Learned estimates of DFT results for possibly hypothetical materials (not simulated directly)

Nb (110) on a MgO (100) substrate
functional: ML-r2SCAN+rVV10 with HSE06 band edges
remark: this method failed a lab check
hole barrier: 4.15 eV